These calculated values have been blurred a little, so none is exact.

For a system consisting of V_Sn-mediated La_Sn diffusion in rutile tin dioxide (5- charge state) (remark: The guest and the vacancy have formal charges of one sign, so they may repel, and be kept together only by the definition), the approximate r2SCAN meta-GGA energy of the highest saddle point for an impurity jump is about 1.46 eV.
Within approximate HSE06 hybrid DFT, the energy of the highest saddle point for an impurity jump for V_C-mediated N_C diffusion in 3C-silicon carbide (2+ charge state, unpaired electrons: 1) comes to about 4.5 eV.
Using approximate r2SCAN meta-GGA, we find that the energy of the highest saddle point for an impurity jump for B migration by the vacancy mechanism in SiC (P63mc, 4H, on Si's site, paired with a vacancy of Si, charge 0, unpaired electrons: 1) is 5.77 eV.
Result for V_Hf-mediated Sc_Hf diffusion in polar orthorhombic hafnium oxide (5- charge state) (remark: The guest and the vacancy have formal charges of one sign, so they may repel, and be kept together only by the definition; The r2SCAN search in 96 sites also met a path whose top is at only about 2.2 eV), approximate r2SCAN meta-GGA level, energy of the highest saddle point for an impurity jump: about 1.82 eV.
For V_Zn-mediated Na_Zn diffusion in wurtzite zinc oxide (3- charge state) (remark: The guest and the vacancy have formal charges of one sign, so they may repel, and be kept together only by the definition), the energy of the highest saddle point for an impurity jump expected from approximate HSE06 hybrid DFT is about 1.19 eV.
Using approximate r2SCAN meta-GGA, we find that the energy of the highest saddle point for an impurity jump for V_Ta-mediated Cu_Ta diffusion in rock-salt tantalum carbide is 0.3 eV.
If you need the energy of the highest saddle point for an impurity jump for V_Ga-mediated Zr_Ga diffusion in zinc-blende gallium antimonide (2- charge state), approximate HSE06 hybrid DFT gives 1.11 eV.
Using approximate HSE06 hybrid DFT, we find that the energy of the highest saddle point for an impurity jump for V_Ga-mediated Zn_Ga diffusion in zinc-blende gallium arsenide (4- charge state) (remark: The guest and the vacancy have formal charges of one sign, so they may repel, and be kept together only by the definition) is about 1.53 eV.
As for V_Ta-mediated Ti_Ta diffusion in bcc tantalum, the energy of the highest saddle point for an impurity jump with approximate r2SCAN meta-GGA comes out at about 0.5 eV.
Q: What is the approximate r2SCAN meta-GGA energy of the highest saddle point for an impurity jump for Ga migration by the vacancy mechanism in AlAs (F-43m, zinc-blende, on Al's site, paired with a vacancy of Al, charge -3)? A: 1.45 eV.
The value we adopt for the approximate HSE06 hybrid DFT energy of the highest saddle point for an impurity jump of V_O-mediated S_O diffusion in wurtzite zinc oxide (2+ charge state) is about 0.81 eV.
Our approximate r2SCAN meta-GGA estimate of the energy of the highest saddle point for an impurity jump for V_Y-mediated Al_Y diffusion in bixbyite yttrium oxide (3- charge state) is 1.79 eV.
[approximate r2SCAN meta-GGA] The energy of the highest saddle point for an impurity jump for V_Al-mediated Mg_Al diffusion in zinc-blende aluminum arsenide (4- charge state) (remark: The guest and the vacancy have formal charges of one sign, so they may repel, and be kept together only by the definition; In r2SCAN a form with the empty site further from the guest, or the host further rearranged, lies up to 0.3 eV below the lowest compact form; The r2SCAN search in 216 sites also met a path whose top is at only about 1.5 eV) is 0.6 eV.
Approximate HSE06 hybrid DFT predicts the energy of the highest saddle point for an impurity jump for S migration by the vacancy mechanism in HfSiO4 (I41/amd, zircon-type, on O's site, paired with a vacancy of O, charge 0) (remark: At the highest saddle the closed shell isn't the lowest electronic state) to be about 3.40 eV.
Approximate r2SCAN meta-GGA | Si migration by the vacancy mechanism in GaAs (F-43m, zinc-blende, on Ga's site, paired with a vacancy of Ga, charge -2) | energy of the highest saddle point for an impurity jump | 2.69 eV
Approximate r2SCAN meta-GGA predicts the energy of the highest saddle point for an impurity jump for V_Ni-mediated Au_Ni diffusion in fcc nickel to be 1.16 eV.
For the energy of the highest saddle point for an impurity jump for V_Zr-mediated Ga_Zr diffusion in rock-salt zirconium nitride (remark: The lowest form has the vacancy as far from the guest as the definition allows, so they may repel, and be kept together only by the definition), the approximate r2SCAN meta-GGA value is about 1.22 eV.
In the case of V_Ga-mediated Fe_Ga diffusion in zinc-blende gallium arsenide (3- charge state, unpaired electrons: 5), the energy of the highest saddle point for an impurity jump from approximate r2SCAN meta-GGA is 0.89 eV.
